Rough figures, taken from calculations and perturbed at random

Task: estimate the approximate HSE06 result for the Ca_Al-H_i pair in w-AlN.
Answer: +1/0 thermodynamic level (from VBM) 0.99 eV